Compound	Space group	System	Functional	Ionization energy [eV]
GeO2	I-42d	(110) surface	ML-r²SCAN+rVV10	8.6
Li6GeO4Br2	F-43m	(100) surface	ML-r²SCAN	6.3